Estimated by a model fitted to DFT

MgF2 (100) (P4_2/mnm) with a HoTe (100) (Fm-3m) overlayer by ML-r²SCAN+rVV10 (remark: this method failed a lab check: work of separation) -> work of separation per unit area 0.59 J/m2
V2AlC (0001) (P6_3/mmc) with a HfIr3 (111) (Pm-3m) overlayer by ML-r²SCAN+rVV10 -> work of separation per unit area 6.59 J/m2
P4/nmm ZrSiS(001) on I4/mmm VNi3(001) by ML-r²SCAN+rVV10 -> work of separation per unit area 2.46 J/m2
Pnma CoB(001) on Fm-3m Ni(100) by ML-r²SCAN+rVV10 -> work of separation per unit area 4.46 J/m2
CaAl4O7 (100) (C2/c) with a Ti (0001) (P6_3/mmc) overlayer by ML-r²SCAN+rVV10 (remark: this method failed a lab check: work of separation) -> work of separation per unit area 1.86 J/m2
Pnma BaBr2(100) on Fm-3m CaTe(100) by ML-r²SCAN+rVV10 -> work of separation per unit area 0.42 J/m2
SnO2 (110) (P4_2/mnm) with a Pt2Si (101) (I4/mmm) overlayer by ML-r²SCAN+rVV10 (remark: this method failed a lab check: work of separation) -> work of separation per unit area 1.48 J/m2
InF3 (10-11) (R-3c) with a Pd4S (001) (P-42_1c) overlayer by ML-r²SCAN+rVV10 (remark: this method failed a lab check: work of separation) -> work of separation per unit area 1.3 J/m2
ZrO2 (100) (P4_2/nmc) with a HoNiSb (110) (F-43m) overlayer by ML-r²SCAN+rVV10 -> work of separation per unit area 1.45 J/m2
ZrH2 (101) (I4/mmm) with a BaPd (010) (Cmcm) overlayer by ML-r²SCAN+rVV10 -> work of separation per unit area 0.81 J/m2
Be(0001) on MoN-ended MoN(11−20) (δ-MoN structure) by ML-r²SCAN+rVV10 (remark: this method has passed no lab check, and failed one on pairs that react) -> interface separation energy 3.27 J/m2
NdOCl (001) (P4/nmm) with a LaRu2 (100) (Fd-3m) overlayer by ML-r²SCAN+rVV10 (remark: this method failed a lab check: work of separation) -> work of separation per unit area 0.65 J/m2
TaBO4 (100) (I4_1/amd) with a Co2Al9 (101) (P2_1/c) overlayer by ML-r²SCAN+rVV10 (remark: this method failed a lab check: work of separation) -> work of separation per unit area 1.71 J/m2
Pm-3m HoRh(111) on R-3m NaHoS2(0001) by ML-r²SCAN+rVV10 (remark: this method failed a lab check: work of separation) -> work of separation per unit area 1.35 J/m2
TiN (001)/Pd2Si (10−11) interface by ML-r²SCAN+rVV10 (remark: this method has passed no lab check, and failed one on pairs that react) -> interface separation energy 1.59 J/m2
MgB9N (0001) (R-3m) with a Ti2InN (0001) (P6_3/mmc) overlayer by ML-r²SCAN+rVV10 (remark: this method failed a lab check: work of separation) -> work of separation per unit area 3.76 J/m2